Estimates, from a fitted model

For each compound: ML-estimated band gap [eV]; ML-estimated thermal conductivity λ [W/(m K)]
Cs<sub>3</sub>As<sub>2</sub>Br<sub>9</sub>: 2.53, 0.358
W<sub>0.99</sub>Ti<sub>0.01</sub>Mo<sub>3</sub>Se<sub>8</sub>: 1.54, 22.8
CrFe<sub>2</sub>O<sub>5</sub>: 1.50, 6.3
RbH3Se2: 3.81, 1.49
Na<sub>6</sub>BeO<sub>4</sub>: 3.87, 3.59
P3Al5O12: 6.35, 5.7
InP<sub>0.9</sub>Sb<sub>0.1</sub>: 1.12, 14.0
CaS<sub>0.9</sub>O<sub>0.1</sub>: 4.43, 9.0
Lu3AuO6: 2.75, 3.37
RbErZnS<sub>3</sub>: 3.32, 1.54
ZrSnS<sub>6</sub>: 1.90, 2.99
Cd<sub>2</sub>KGaSe<sub>4</sub>: 2.18, 1.05
AlCuTeF: 1.90, 4.17
Mg0.9Mn0.1SiN2 (Pna21): 4.26, 15.1
Rb<sub>3</sub>TaS<sub>4</sub>: 3.35, 0.94
CaZn(OH)<sub>4</sub>·H<sub>2</sub>O: 5.51, 2.71
NaLiS: 4.03, 4.24
InP<sub>2</sub>Se<sub>4</sub>Br (C2/m): 1.90, 0.89
Ti<sub>0.441</sub>Cu<sub>0.65</sub>Mo<sub>0.009</sub>I<sub>2</sub>: 1.38, 0.86
PbSe<sub>0.88</sub>S<sub>0.12</sub>: 0.22, 1.33
Rb3SbS3 (P213): 2.77, 0.74
Rb4GaSbCl12: 3.21, 0.57
MnO<sub>2</sub>(SN)<sub>2</sub>: 2.72, 3.03
Cu<sub>0.99</sub>La<sub>0.01</sub>O: 1.32, 6.0